Neural-network predictions for real and hypothetical materials.

compound  space group  theory  result
C$_3$Gd$_2$Si$_2$Ti$_2$  P1, no. 1  ML-DFT-r2SCAN  compression modulus 131 GPa
Ag$_3$Au$_{21}$Ru$_8$  Pm-3m, no. 221  ML-DFT-r2SCAN  G 37.4 GPa